Machine-learning estimates, not calculations

ML-HSE06 predicts that a complex of a zinc atom occupying a zirconium lattice site and a tungsten atom occupying a zirconium lattice site in baddeleyite (ZrO₂) (remark: shallow levels aren't counted) has a transition level above valence band (-1/-2) of 3.99 eV.